Estimated by a model fitted to DFT

Task: estimate the surrogate r2SCAN+rVV10 result for Ti5Al2C3 (0001) on PtSi (101).
Answer: work of separation 4.4 J/m²

Task: estimate the surrogate r2SCAN+rVV10 result for Pm-3m ScAl3(100) on I-42m Cu2CdSnS4(001) (remark: this method failed a lab check: work of separation).
Answer: work of separation 1.59 J/m²

Task: estimate the surrogate r2SCAN+rVV10 result for Sr(001) on Ga2O3(100) (β-gallia structure) (remark: this method failed a lab check: a work of adhesion's change between two substrates).
Answer: work of separation 1.13 J/m²

Task: estimate the surrogate r2SCAN+rVV10 result for TaAs (101) on Pd7Se4 (110).
Answer: work of separation 2.64 J/m²

Task: estimate the surrogate r2SCAN+rVV10 result for the Sr (001)–BaWO4 (001) interface (remark: this method failed a lab check: a work of adhesion's change between two substrates).
Answer: work of separation 0.79 J/m²

Task: estimate the surrogate r2SCAN+rVV10 result for Pnma TiB(210) on P212121 BeO2H2(001) (remark: this method failed a lab check: work of separation).
Answer: work of separation 1.46 J/m²

Task: estimate the surrogate r2SCAN+rVV10 result for Co2MnSn (111) on BaNiO3 (10-10) (remark: this method failed a lab check: work of separation).
Answer: work of separation 2.14 J/m²

Task: estimate the surrogate r2SCAN+rVV10 result for Ta5B6 (111) on Rh (110).
Answer: work of separation 5.09 J/m²

Task: estimate the surrogate r2SCAN+rVV10 result for Cmcm ScGe(010) on Pm-3m SrTiO3(100) (remark: this method failed a lab check: work of separation).
Answer: work of separation 2.5 J/m²

Q: What does surrogate r2SCAN+rVV10 give for BaSnO3 (110) on YN (100)?
A: The work of separation is 1.32 J/m².

Task: estimate the surrogate r2SCAN+rVV10 result for fcc Co (111) on WP2 (010).
Answer: work of separation 2.78 J/m²

Task: estimate the surrogate r2SCAN+rVV10 result for ScGe (010) on HfMo2 (110).
Answer: work of separation 3.01 J/m²

Task: estimate the surrogate r2SCAN+rVV10 result for Fm-3m Co(111) on P-6m2 WC(10-11).
Answer: work of separation 4.59 J/m²

Task: estimate the surrogate r2SCAN+rVV10 result for P-3m1 TiTe2(0001) on P41212 TeO2(101) (remark: this method failed a lab check: work of separation).
Answer: work of separation 0.24 J/m²

Task: estimate the surrogate r2SCAN+rVV10 result for Mo2GaC (10-10) on PtO2 (110) (remark: this method failed a lab check: work of separation).
Answer: work of separation 2.65 J/m²

Task: estimate the surrogate r2SCAN+rVV10 result for LaRh2 (111) on NiMnSb (111).
Answer: work of separation 3.07 J/m²

Q: What does surrogate r2SCAN+rVV10 give for ZrSi (111) on VB (111)?
A: The work of separation is 3.73 J/m².

Q: What does surrogate r2SCAN+rVV10 give for ZrW2 (111) on MoP (0001)?
A: The work of separation is 6.58 J/m².

Task: estimate the surrogate r2SCAN+rVV10 result for Bi (01-12) on SrCaGe (100) (remark: this method failed a lab check: work of separation).
Answer: work of separation 1.16 J/m²

Task: estimate the surrogate r2SCAN+rVV10 result for YMg (111) on ZrPtGe (100).
Answer: work of separation 2.97 J/m²

Q: What does surrogate r2SCAN+rVV10 give for the TiAl (101)–MgCO3 (10−14) interface (remark: this method failed a lab check: a work of adhesion's change between two substrates)?
A: The work of separation is 0.68 J/m².

Task: estimate the surrogate r2SCAN+rVV10 result for Fd-3m Bi2Ir2O7(100) on Pm-3m YbIn(100).
Answer: work of separation 3.14 J/m²

Task: estimate the surrogate r2SCAN+rVV10 result for P4/nmm PbBrF(001) on Fm-3m SrTe(100).
Answer: work of separation 0.26 J/m²

Task: estimate the surrogate r2SCAN+rVV10 result for Hf5Al3N (10-10) on InSb (110) (remark: this method failed a lab check: work of separation).
Answer: work of separation 1.77 J/m²

Task: estimate the surrogate r2SCAN+rVV10 result for the Li (110)–ε-TaN-type TaN (11−20) interface (remark: this method has passed no lab check, and failed one on pairs that react).
Answer: work of separation 2.15 J/m²

Task: estimate the surrogate r2SCAN+rVV10 result for Ni3Sn4 (100) on SrS (100) (remark: this method failed a lab check: work of separation).
Answer: work of separation 1.26 J/m²

Q: What does surrogate r2SCAN+rVV10 give for ZrIr3 (100) on Cu3Au (100)?
A: The work of separation is 4.14 J/m².

Q: What does surrogate r2SCAN+rVV10 give for ZrS2 (0001) on GaGeTe (0001)?
A: The work of separation is 0.26 J/m².

Task: estimate the surrogate r2SCAN+rVV10 result for Pm-3n W(100) on P42/mmc PtS(101) (remark: this method failed a lab check: work of separation).
Answer: work of separation 3.54 J/m²

Task: estimate the surrogate r2SCAN+rVV10 result for Fe4N (100) on MgSe (100) (remark: this method failed a lab check: work of separation).
Answer: work of separation 1.74 J/m²

Q: What does surrogate r2SCAN+rVV10 give for Cr2AlC (0001) on Pd (100)?
A: The work of separation is 5.43 J/m².

Q: What does surrogate r2SCAN+rVV10 give for TiIr3 (100) on IrO2 (110)?
A: The work of separation is 4.2 J/m².